ML-DFT-r2SCAN gives Ti4NiPd5 (P4/mmm) a reflectivity at 550 nm of 50.4 %.
ML-DFT-r2SCAN predicts that Hf2Zr3Ir2 (C2/m) has a reflectivity at 550 nm of 53.1 %.